Machine-learning estimates, not calculations

compound & functional & remark & interface separation energy [J m-2] \\
\hline
I4/mmm OsAl2(101) on P63/mmc WS2(0001) & surrogate r2SCAN+rVV10 & - & 0.63 \\
full-Heusler Co$_{2}$FeAl(110) grown on tetragonal AuI(001) & surrogate r2SCAN+rVV10 & this method failed a lab check: work of separation & 0.85 \\
cubic PtAl(110) grown on cubic K$_{2}$SnCl$_{6}$(110) & surrogate r2SCAN+rVV10 & this method failed a lab check: work of separation & 1.19 \\
I4/mmm HfH2(101) on F-43m AlSb(110) & surrogate r2SCAN+rVV10 & this method failed a lab check: work of separation & 1.26 \\
hexagonal Ru(0001) grown on cubic Mo$_{3}$Ga(100) & surrogate r2SCAN+rVV10 & - & 4.94 \\
I-4 Cu2ZnSnSe4(100) on Pm-3m BaSnO3(100) & surrogate r2SCAN+rVV10 & - & 0.51 \\
full-Heusler Co$_{2}$FeAl(111) grown on cubic ZnS(111)A & surrogate r2SCAN+rVV10 & this method failed a lab check: work of separation & 2.34 \\
cubic NaCl(110) grown on γ-Mg$_{2}$GeO$_{4}$(110) & surrogate r2SCAN+rVV10 & - & 0.93 \\
AlB2-type YbSi$_{2}$(11$\bar{2}$1) grown on hexagonal NiSb(0001) & surrogate r2SCAN+rVV10 & - & 3.1 \\
cubic RbAu(110) grown on orthorhombic MoO$_{3}$(100) & surrogate r2SCAN+rVV10 & - & 0.91 \\
cubic MgPd(110) grown on tetragonal AgLaOS(001) & surrogate r2SCAN+rVV10 & this method failed a lab check: work of separation & 1.64 \\
Im-3m W(110) on R-3m LiPb(10-11) & surrogate r2SCAN+rVV10 & - & 2.26 \\
trigonal HfTe$_{2}$(0001) grown on trigonal La$_{2}$O$_{2}$Se(0001) & surrogate r2SCAN+rVV10 & this method failed a lab check: work of separation & 0.51 \\
ferroelectric orthorhombic HfO$_{2}$(110) grown on rhombohedral RbHoO$_{2}$(10$\bar{1}$4) & surrogate r2SCAN+rVV10 & - & 1.78 \\
monoclinic Pt$_{5}$Se$_{4}$(001) grown on rhombohedral TlSbTe$_{2}$(11$\bar{2}$0) & surrogate r2SCAN+rVV10 & this method failed a lab check: work of separation & 0.8 \\
tetragonal WB(112) grown on rhombohedral AgScO$_{2}$(01$\bar{1}$2) & surrogate r2SCAN+rVV10 & this method failed a lab check: work of separation & 1.63 \\